A fitted model's guesses for known or invented materials (not simulated directly):

formula & space group & system & theory & remark & result \\
\hline
benitoite-type BaTiSi3O9(0001) on a tetragonal TlInTe2(110) substrate & - & - & ML-r²SCAN+rVV10 with HSE06 band edges & - & valence offset (film less substrate) -3.15 eV \\
SnSe2 monolayer/Sb(0001) & - & - & ML-r²SCAN+rVV10 with HSE06 band edges & this method failed a lab check & electron barrier 0.13 eV \\
rhombohedral Sc3In3ZrSe8 & R-3m & - & ML-r²SCAN+rVV10 & - & predicted band gap 0.03 eV \\
orthorhombic LaIr5I2 & Immm & (103) slab & an ML model of the study of adsorption in HSE06+D4 (starting from r²SCAN's structures) & - & adsorption energy of H by HSE06+D4 -0.55 eV \\
amorphous Ge32Se24S28Te16 & - & - & ML-r²SCAN with HSE06's shift & a learned potential made the glass; this method failed a lab check & predicted Tauc gap 1.27 eV \\
cubic MgBe3Se4 & P-43m & Sb_Se & ML-r²SCAN+rVV10 with HSE06 band edges & further charges may be stable & transition level above valence band (+1/0) 0.93 eV \\
amorphous Si64Sr25La11 oxynitride with 34% N & - & - & ML-r2SCAN & a learned potential made the glass & static dielectric constant 10.6 \\
La4Tb8Ti9S36 & C2/m & - & an ML model of an optimally tuned hybrid with spin-orbit coupling & 4f levels left out & predicted band gap 1.62 eV \\
orthorhombic AgNb6O15F & Amm2 & - & ML-r2SCAN & - & mean electron mass 0.90 m_e \\
amorphous As83Al17 oxynitride with 26% N & - & - & ML-r2SCAN & a learned potential made the glass & formation energy -1.61 eV/atom \\
CsNaAg4V2O8 & P-1 & - & ML-r²SCAN+rVV10, without spin-orbit coupling, averaged at 300 K, over all directions & - & mean hole mass 2.13 mₑ \\
orthorhombic Ga2GeO5 & Pmmn & V_Ge migration, ion charge: 2, path: the easiest & ML-r²SCAN+U on a learned potential's paths & - & migration barrier 1.61 eV \\
hexagonal AlN(0001)A covered by hexagonal Hf(0001) & - & - & ML-r²SCAN+rVV10 with HSE06 band edges & this method failed a lab check & electron barrier 2.72 eV \\
hexagonal AgI & P6_3mc & O_I & an ML model of the study of a defect (r²SCAN+rVV10, against HSE06's band edges, with one trapped carrier's self-interaction removed) & further charges may be stable & defect's formation energy in mid-gap, under the growth that favours it 1.82 eV \\
InGa2AlAs4 & Pmn21 & interstitial H & an ML model of the study of a defect (r²SCAN+rVV10, against HSE06's band edges) & further charges may be stable & defect's formation energy in mid-gap, under the growth that favours it 2.01 eV \\
tetragonal CaY2Mg5 & I4/mmm & neutral V_Ca, Ca-rich limit & ML-r2SCAN & - & defect formation energy 1.53 eV \\
amorphous Zn–W–Ti–O (19.3 at.% Zn, 10.2 at.% W, 6.9 at.% Ti and 63.6 at.% O) & - & - & ML-r²SCAN+rVV10 & a learned potential made the glass & formation energy -2.21 eV/atom \\
Cu(001) on CaF2(110) (fluorite structure) & - & - & ML-r²SCAN+rVV10 with HSE06 band edges & - & electron barrier 4.24 eV \\
Cu5Sn2Te7 & C2 & - & ML-r²SCAN+rVV10 & - & predicted band gap 0.00 eV \\
monoclinic ZnInSbTe & C2/c & - & ML-r²SCAN+rVV10 & - & shear modulus 21.6 GPa \\
amorphous GeAsSbS (atomic ratio Ge:As:Sb:S = 25:20:17:38) & - & - & ML-r²SCAN+rVV10 & a learned potential made the glass & density 4.18 g/cm³ \\
rhombohedral Sc4RuCu2Pt & R-3m & (10-14) slab & ML-r2SCAN & - & work function 3.39 eV \\
tetragonal Ta2MnPd3Pt6 & I4_1/amd & - & ML-r2SCAN & - & mean linear thermal expansion at 300 K 8.7 ppm/K \\
amorphous Si–Ti–La–O (20.4 at.% Si, 9.2 at.% Ti, 4.4 at.% La and 65.9 at.% O) & - & - & ML-r2SCAN & a learned potential made the glass & static dielectric constant 9.2 \\